Crystal  Space group  System  Functional  Remark  Result
a-Sm0.6Zr0.4O1.7/GaN interface  -  -  ML-r²SCAN with hybrid band edges  a learned potential made the glass; this method failed a lab check; 4f levels left out  electron barrier 1.5 eV
Al3 Ga4 La1 O15 Te1  No. 149  -  ML-HSE06 hybrid DFT  -  predicted band gap 5.2 eV
Fe1 Ho3 Ni1 S7  No. 173  -  ML-HSE06 hybrid DFT  -  electronic permittivity 7.2
AcAlIrO6  P21/c  -  ML-r2SCAN meta-GGA  -  hole mass 5 m_e
Ce1 Cl5 Rb1  No. 15  -  ML-HSE06 hybrid DFT  -  predicted band gap 2.9 eV
Zn0.75Cd0.25S0.5Te0.5/AlAs0.625P0.375 on GaAs(110)  -  -  ML-HSE06+SOC  this method failed a lab check  electron barrier from the first layer into the second -0.1 eV
Ca2 Os1 Rh1  No. 225  (331) slab  ML-DFT (PBEsol)  -  work function 2.9 eV
Al1 Au6 Cu2  No. 136  (100) slab  ML-r2SCAN meta-GGA  -  work function 4.9 eV
O8 Si2 Sr1 Te1  No. 147  -  ML-r²SCAN, quasi-harmonic to first order  -  mean linear thermal expansion at 300 K by r2SCAN 8 10⁻⁶/K
Ca1 Ge1 Mg3 N4  No. 88  Sb atom occupying a Ge lattice site (Sb_Ge)  ML-r²SCAN with HSE06 band edges  further charges may be stable  transition level above valence band (+1/0) 2.8 eV
Sc2Al3Ag5O10  P3  (0001) surface  ML-r2SCAN meta-GGA  -  surface energy 1.0 J/m²
ZnAl2GeN4  I-42m  (102) surface  ML-r2SCAN meta-GGA  -  ionization potential 5.4 eV
Ba2 O9 P2 Te1  No. 2  La atom occupying a Ba lattice site (La_Ba)  ML-HSE06 hybrid DFT  further charges may be stable  transition level above valence band (0/-1) 4.1 eV
Mo2B(101)/Sc2O2S(0001)  -  -  ML-r²SCAN+rVV10 with HSE06 band edges  this method failed a lab check  electron barrier 1.0 eV
TiSn on amorphous Al2O3  -  -  ML-r2SCAN meta-GGA  a learned potential made the glass; this method failed a lab check  effective work function 4.1 eV
Rh4 Se3 Si5  No. 1  (010) slab  ML-r2SCAN meta-GGA  -  surface energy 1.0 J/m²
Au3Zn/AlGaN2(000-1) stack  -  -  ML-r2SCAN meta-GGA  -  interface energy 1.5 J/m²
Sc2Fe3Al3(BrO3)8  P-1  -  ML-r2SCAN meta-GGA  -  hole mass 11 m_e
MgSiN2(100) with a NbP(103) overlayer  -  -  ML-r²SCAN+rVV10  this method failed a lab check  work of separation 1.6 J/m²
Cd3 Cu1 In1 S5  No. 1  paired Cd-on-Cu and Cu-on-Cd antisites, charge: 0  ML-r2SCAN meta-GGA  -  energy to exchange two nearby atoms 0.0 eV
RuO2(100)/CdCN2(01-12), fit 2  -  -  ML-r²SCAN+rVV10 with HSE06 band edges  this method failed a lab check  electron barrier 2.7 eV
In2 Te7 Zn4  No. 5  -  ML-HSEsol  -  energy of formation -0.5 eV per atom
ordered Mg0.5Zn0.5Se  No. 122  -  ML-G0W0 with spin-orbit coupling  -  predicted band gap 3.6 eV
S59Se18Ga12Ge11 glass  -  -  an ML model of a learned potential  -  density 2.9 g/cm³
ordered Al0.5In0.25Ga0.25N  No. 15  (100) slab  ML-r2SCAN meta-GGA  -  ionization potential 5.4 eV
Cu1 Ho3 Se7 Si1  No. 173  Ho-site vacancy (V_Ho)  ML-r²SCAN with HSE06 band edges  further charges may be stable; 4f levels left out  transition level above valence band (0/-1) 0.4 eV
WGe2/GaAs(110) stack  -  -  ML-r²SCAN with HSE06 band edges  this method failed a lab check  electron barrier 0.6 eV
SrTl(110)/NaCl(100)  -  -  ML-r²SCAN+rVV10 with HSE06 band edges  this method failed a lab check  electron barrier 1.3 eV
NbGa3/ZnO(10-10) stack  -  -  ML-r²SCAN with HSE06 band edges  this method failed a lab check  electron barrier -0.2 eV
Cl1 Pm1  No. 123  -  ML-r2SCAN meta-GGA  -  resistivity at 300 K 49 μΩ cm
Na2S(111) with a cubic SrZrO3(110) overlayer  -  -  ML-r²SCAN+rVV10  this method failed a lab check  work of separation 0.5 J/m²
yttrium monoselenide  No. 225  neutral Se-site vacancy (V_Se), in the selenium-rich limit  ML-r²SCAN+rVV10  -  defect formation energy 4.3 eV